Every entry in this file is a machine-learned estimate of what the listed functional would return, not a calculated or measured result. Some random noise has been added.

Question: For the Al/Ge(111) interface with interstitial C (remark: an idealized interface), what is the interface segregation energy (lowest-energy interface site minus semiconductor bulk site) in ML-r2SCAN? Answer: -3.2 eV.
In the ML-HSE06 description of Nb on a host lattice site next to Be on a host lattice site in Ge (Fd-3m), the defect-pair binding energy (all species neutral, positive for attraction) is about 0.8 eV.
As for a single C vacancy and Pt substituting for Si on neighbouring sites in 4H-SiC (remark: all defects neutral), the pair binding energy with ML-HSE06 comes out at 5.8 eV.
The ML-r2SCAN data give the relaxed work of separation for Si-ended caesium chloride-type RuSi(111) coated with Pb(111), with Cl at 4.9 atoms per nm² at the boundary (remark: not checked against measurements) as about 0.1 J/m².
Using ML-HSE06, we find that the incremental binding energy (separate cluster and interstitial minus the combined complex, all neutral) for a single Zn2V defect in Si (Fd-3m) after capturing a single C interstitial is 4.22 eV.
In this work, the trapping energy (energy released when the neutral cluster binds one more neutral interstitial) for the complex formed when an interstitial W atom joins the C4V cluster in Ge at the ML-HSE06 level is about 4.9 eV.
[ML-HSE06] The defect binding energy (pair and separate parts all uncharged, positive means bound) for the As-on-Si substitution next to the O vacancy in zircon, ZrSiO4 is about 3.1 eV.
ML-r2SCAN relaxed interfacial work of separation for LaOBr(001) (matlockite structure) coated with Cd(0001), with 2.3 atoms/nm² of Cl at the boundary (remark: not checked against measurements): about 0.17 J/m².
What does ML-HSE06 give for the defect-pair binding energy (all species neutral, positive for attraction) of a pair of adjacent defects in SiGe (F-43m) comprising Bi occupying one Si site and a single Pd interstitial? 0.4 eV.
Q: What is the ML-HSE06 pair binding energy (neutral charge states, negative if unbound) for a defect pair in SiGe, ordered as zinc blende (the real alloy is random) with a single Bi atom replacing Si next to Ca occupying one Si site? A: about 1.1 eV.
Q: What is the ML-r2SCAN segregation energy (final minus initial energy as the dopant leaves the semiconductor interior for the best interface site) for the Co (hcp)/Si(001) interface with Pt at an interstitial site (remark: an idealized interface)? A: -2.6 eV.
We consider an overlayer of Ru(0001) on O-ended PdCoO2(0001) (delafossite structure) with Al at 6.3 atoms per nm² at the buried interface (remark: this method has passed no lab check, and failed one on pairs that react), for which the ML-r2SCAN+rVV10 relaxed work of separation (cost per unit area of detaching the film, with the impurity on the more favourable face) is 3.7 J/m2.
Here the segregation energy (energy change on moving the dopant from inside the semiconductor to its most stable interface site) for Be substituting for Si at the interface between ErS and SiGe(110) (remark: an idealized interface) is given by ML-r2SCAN as -0.9 eV.
Checked the ML-HSE06 binding energy (energy released when two neutral defects form a neutral pair) for a single H interstitial and a single Zr atom replacing N in adjacent positions in the orthorhombic Si2N2O lattice and got 4.0 eV.
Next is the C interstitial at the interface between Ni3Sn4 (relaxed from COD 2106093) and Si(001) (remark: an idealized interface), where ML-r2SCAN puts the segregation energy per atom (most stable interface position minus a position inside the semiconductor) at -2.27 eV.
System: an extra Ta atom on the monolayer paired with As substituting for Mo at nearest-neighbour distance in monolayer MoS2 (remark: all defects neutral); functional: ML-HSE06; defect-defect binding energy: 3.11 eV.
Within ML-r2SCAN, the interface segregation energy (referenced to the dopant inside the semiconductor, negative if the best interface site attracts it) for the Cl interstitial in the interfacial region of Rh2Ge/SiGe(001) (remark: an idealized interface) comes to about -2.08 eV.
Density functional theory with ML-r2SCAN puts the relaxed separation work (lower of the values for leaving the impurity on the film or on the substrate) for a film of Mo(110) on Mo2C(101) (ζ-Fe2N structure) with 3.5e14 F atoms per square centimetre at the interface (remark: not checked against measurements) at 2.4 J/m2.
